According to ML-HSE06 + spin-orbit coupling, the junction between Zn₀.₁₂₅Cd₀.₁₈₇₅Mg₀.₆₈₇₅Te and MgS grown on Cd₀.₅Mg₀.₅Te(001) (remark: this method failed a lab check) has a hole barrier from the first layer into the second of 1.2 eV. According to ML-HSE06 + spin-orbit coupling, In0.0625Al0.6875Ga0.25N/Al0.875Ga0.125As on GaN(0001) (remark: this method failed a lab check) has a hole barrier from the first layer into the second of -0.9 eV. According to ML-HSE06 + spin-orbit coupling, the junction between InP₀.₆₂₅As₀.₃₇₅ and In₀.₂₅Ga₀.₇₅As₀.₅Sb₀.₅ grown on InAs(001) (remark: this method failed a lab check) has a hole barrier from the first layer into the second of -0.5 eV. According to ML-HSE06 + spin-orbit coupling, the junction between In₀.₃₇₅Al₀.₄₃₇₅Ga₀.₁₈₇₅As₀.₄₃₇₅Sb₀.₅₆₂₅ and MgTe₀.₂₅Se₀.₇₅ grown on Al₀.₅₆₂₅Ga₀.₄₃₇₅Sb(001) (remark: this method failed a lab check) has a hole barrier from the first layer into the second of 1.5 eV.